Properties predicted by machine learning for known or invented materials (not simulated directly):

[ML-r²SCAN] tetragonal Ti10Al6Co3Cu3Pt2 (P4/mmm): θ_D = 464 K